Values estimated by a neural network (not first-principles results)

Calculations on a (10-14) slab of thallium neodymium selenide TlNdSe2 (No. 166) (from the bulk band edges) with ML-r2SCAN+rVV10 (remark: 4f levels left out) yield an ionization potential of 4.2 eV. With ML-HSE, we obtain for a (10-2) slab of Al24HgBi3As2P21 (No. 2) (from the bulk band edges) an ionization potential of 5.2 eV. With ML-HSE, we obtain for the (001) surface of C7H6NCsO3S2 (P212121) (from the bulk band edges) an ionization potential of 5.7 eV. Calculations on a (010) slab of potassium calcium titanium oxide K2CaTiO4 (No. 31) (from the bulk band edges) with ML-r²SCAN yield an ionization potential of 4.3 eV. With ML-r2SCAN+U, we obtain for a (010) slab of MgCuSiO4 (No. 63) (from the bulk band edges) an ionization potential of 7.7 eV. Calculations on a (10-12) slab of barium zinc arsenide BaZn2As2 (No. 164) (from the bulk band edges) with ML-r²SCAN yield an ionization potential of 3.6 eV. Calculations on a (112) slab of chromium niobium fluoride CrNbF6 (No. 139) (from the bulk band edges) with ML-HSE yield an ionization potential of 5.4 eV. With ML-HSE, we obtain for a (11-20) slab of BaCo(SeO4)2 (No. 148) (from the bulk band edges) an ionization potential of 8.4 eV. With ML-HSE, we obtain for the (110) surface of Sc2In5Sb3Se5 (Cm) (from the bulk band edges) an ionization potential of 4.7 eV. With ML-HSE, we obtain for a (001) slab of NaPSeO5 (No. 2) (from the bulk band edges) an ionization potential of 7.9 eV. With ML-r²SCAN, we obtain for a (001) slab of MgSn(AsO4)2 (No. 12) (from the bulk band edges) an ionization potential of 6.8 eV. Calculations on a (010) slab of Y2Ge2O7 (yttrium pyrogermanate) (No. 62) (from the bulk band edges) with ML-HSE yield an ionization potential of 6.5 eV. Calculations on a (201) slab of Ca2GeS3F2 (No. 62) (from the bulk band edges) with ML-r²SCAN yield an ionization potential of 5.9 eV. Calculations on a (010) slab of Ag2CaGeS4 (No. 31) (from the bulk band edges) with ML-r²SCAN yield an ionization potential of 5.7 eV. Calculations on a (331) slab of GeI2 (germanium diiodide) (No. 227) (from the bulk band edges) with ML-HSE yield an ionization potential of 6.2 eV. With ML-HSE, we obtain for a (110) slab of magnesium tungsten nitride Mg3WN4 (No. 31) (from the bulk band edges) an ionization potential of 5.4 eV. With ML-r²SCAN, we obtain for the (001) surface of SrScNiF7 (I4/mcm) (from the bulk band edges) an ionization potential of 7.7 eV. Calculations on the (112) surface of Al2SnO4F2 (Pnma) (from the bulk band edges) with ML-r²SCAN yield an ionization potential of 8.8 eV. Calculations on a (11-22) slab of bismuth tantalum oxide BiTa7O19 (No. 188) (from the bulk band edges) with ML-HSE yield an ionization potential of 8.5 eV. With ML-r²SCAN, we obtain for a (0001) slab of Sr3(BS3)As (No. 194) (from the bulk band edges) an ionization potential of 5.8 eV. Calculations on the (101) surface of KLiHgTe2 (I-4m2) (from the bulk band edges) with ML-r2SCAN+rVV10 yield an ionization potential of 4.5 eV. Calculations on a (100) slab of cesium rubidium rhenium oxide Cs3RbRe2O9 (No. 14) (from the bulk band edges) with ML-r²SCAN yield an ionization potential of 5.2 eV. Calculations on a (103) slab of Be2SiCN4 (No. 121) (from the bulk band edges) with ML-HSE yield an ionization potential of 7.4 eV. Calculations on a (10-1) slab of barium magnesium gallium oxide BaMgGa2O5 (No. 14) (from the bulk band edges) with ML-HSE yield an ionization potential of 7.1 eV.